Estimates, from a fitted model

Columns: ML-estimated volume per atom [Å³]; ML-estimated Vickers hardness [gigapascals]; ML-estimated Debye temperature [K]
Sc$_{0.92}$Fe$_{0.08}$BO$_3$ = 10.1 8.3 680
Mg$_2$Sn$_2$Pt$_3$ = 18.2 5.9 260
Cs2PdI1.92Cl0.08Br4 = 36 0.74 110
TbNb$_2$Pt = 19.5 4.68 230
Gd$_3$TaO$_7$ = 13.7 8.2 410
Mn$_{0.35}$Co$_{0.65}$Sb$_2$O$_4$ = 15.5 2.98 260
LiH$_7$CdC$_3$O$_2$Cl$_2$ = 11.9 1.18 260
Hf$_4$Re$_2$O = 16.9 10.1 260
CoP2HO7 = 11.2 7.1 470
Li$_3$H$_8$BO$_7$ = 8.2 1.53 480
Zr$_5$MoC$_6$ = 12.5 26.3 680
HgNa$_2$O$_6$Se$_2$ (Pbca, No. 61) = 14.9 1.41 250
O$_7$P$_2$RbSc = 14.6 6.2 470
Eu$_{17}$Yb$_{16}$Zn$_8$Pd$_4$O$_{57}$ = 13.2 8.4 360
Sc3V5CuS6O30 = 12.7 6.2 440
B$_3$Ge$_3$O$_{10}$F = 11.2 9.9 530
BrHO3S3 = 17.6 1.29 200
RbCaPS4 = 26 1.66 240
C$_{16}$H$_{18}$AgSe$_{10}$ = 13.9 1.48 190
LaNi$_3$PO$_3$ = 12.6 7.3 400
KPrGeS$_4$ (P2$_1$, No. 4) = 26 2.20 220
KCdPS$_4$ = 25 1.50 220
CuReCo3P8Mo3 = 13.3 10.9 510
K$_2$Hf$_2$CuH$_{12}$O$_6$F$_{12}$ = 11.2 2.34 310